Q: What does ML-r2SCAN give for the Ca2GaNbO6(110) surface in C2/m, #12?
A: The filled surface states above valence top is 0.203 eV.

Q: What does ML-r2SCAN give for the (100) surface of CdGa2O4 in Fd-3m?
A: The filled surface states above valence top is 0.372 eV.

Q: What does ML-r2SCAN give for the Fr3(CO3)F(0001) surface in R-3c, #167?
A: The filled surface states above valence top is 0.184 eV.

Task: estimate the ML-r2SCAN result for the La3AgGeS7(11-20) surface in P6_3, #173.
Answer: filled surface states above valence top 0.417 eV

Q: What does ML-r2SCAN give for the CsCrO3Cl(001) surface in P2_1/c, #14?
A: The filled surface states above valence top is 0.126 eV.

Task: estimate the ML-r2SCAN result for the CaCu2S2(001) surface in I4_1/amd, #141.
Answer: filled surface states above valence top 0.209 eV

Task: estimate the ML-r2SCAN result for the BaTl4O7(010) surface in C2/c, #15.
Answer: filled surface states above valence top 0.241 eV

Task: estimate the ML-r2SCAN result for the LaAlTeO6(110) surface in P4_2nm, #102.
Answer: filled surface states above valence top 0.490 eV

Q: What does ML-r2SCAN give for the MgSn2O5(011) surface in P-1, #2?
A: The filled surface states above valence top is 0.89 eV.

Task: estimate the ML-r2SCAN result for the (110) facet of BaAlO(IrO3) in Pccn, #56.
Answer: filled surface states above valence top 0.249 eV

Q: What does ML-r²SCAN+rVV10 give for the CuCd2BS4(110) surface in I-4, #82?
A: The filled surface states above valence top is 0.211 eV.

Q: What does ML-r2SCAN give for the BaCeO3(11-20) surface in R3m, #160?
A: The filled surface states above valence top is 0.207 eV.

Q: What does ML-r²SCAN+U give for the MnCoBr6(101) surface in P-1, #2?
A: The filled surface states above valence top is 0.140 eV.

Task: estimate the ML-r2SCAN result for the CaSnN2(101) surface in I-42d, #122.
Answer: filled surface states above valence top 0.282 eV

Q: What does ML-r2SCAN give for the MgAgF3(001) surface in Pnma, #62?
A: The filled surface states above valence top is 0.193 eV.

Q: What does ML-r2SCAN give for the Na3Cu2O9(001) surface in Amm2, #38?
A: The filled surface states above valence top is 0.132 eV.

Task: estimate the ML-r2SCAN result for the NiZn3O4(132) surface in Imm2, #44.
Answer: filled surface states above valence top 0.185 eV

Q: What does ML-r2SCAN give for the Ta2NbO7F(120) surface in Cmmm, #65?
A: The filled surface states above valence top is 0.318 eV.

Task: estimate the ML-r2SCAN result for the Ba6SrZr(BO3)6(11-20) surface in R-3, #148.
Answer: filled surface states above valence top 0.253 eV

Task: estimate the ML-r2SCAN result for the (110) surface of Y2Hf2O7 in Fd-3m.
Answer: filled surface states above valence top 0.361 eV

Task: estimate the ML-r2SCAN result for the (010) surface of Mg3CdGeH4O4 in C2.
Answer: filled surface states above valence top 0.379 eV

Q: What does ML-r2SCAN give for the NpAl2PtPbO9(11-20) surface in P3m1, #156?
A: The filled surface states above valence top is 0.227 eV.

Task: estimate the ML-r2SCAN result for the KTaO3(010) surface in Pbcm, #57.
Answer: filled surface states above valence top 0.132 eV

Q: What does ML-r2SCAN give for the CaSnTeO6(2-1-14) surface in P-31c, #163?
A: The filled surface states above valence top is 0.90 eV.

Task: estimate the ML-r²SCAN+rVV10 result for the AgP3S6(010) surface in P2/c, #13.
Answer: filled surface states above valence top 0.159 eV

Task: estimate the ML-r2SCAN result for the ferroelectric orthorhombic ZrO2(100) surface.
Answer: filled surface states above valence top 0.376 eV

Task: estimate the ML-r²SCAN+U result for the Cs3CoO3(010) surface in P-1, #2.
Answer: filled surface states above valence top 0.185 eV

Q: What does ML-r2SCAN give for the Rb2PbZr3O8(0001) surface in R3m, #160?
A: The filled surface states above valence top is 0.167 eV.

Q: What does ML-r2SCAN give for the (001) surface of Sr2CuCrO6 in I4/mmm?
A: The filled surface states above valence top is 0.183 eV.

Task: estimate the ML-r2SCAN result for the LuMg2VO6(301) surface in Pnma, #62.
Answer: filled surface states above valence top 0.65 eV

Q: What does ML-r2SCAN give for the (112) surface of ScTaO4 in I41/a?
A: The filled surface states above valence top is 0.402 eV.

Q: What does ML-r2SCAN give for the (110) surface of YNiTaO5 in C2/c?
A: The filled surface states above valence top is 0.201 eV.